Calculated results with some random noise added

| Crystal | Symmetry | System | Functional | Remark | Result |
|---|---|---|---|---|---|
| polar orthorhombic hafnium oxide | - | interstitial hydrogen (H<sub>i</sub>) diffusion, singly negative | approximate HSE06 hybrid DFT | - | migration barrier E<sub>m</sub> in the [1 0 0] direction 0.84 eV |
| diamond cubic Si | Fd-3m | N on Si's site next to interstitial Ni | approximate HSE06 hybrid DFT | the host may rearrange around N_Si–Ni_i(0) | E<sub>b</sub> for neutral defects (positive = bound) 0.32 eV |
| sapphire (alumina) | - | Ca<sub>Al</sub>–C<sub>Al</sub> pair | approximate HSE06 hybrid DFT | - | (+/0) donor level above the valence band 1.76 eV |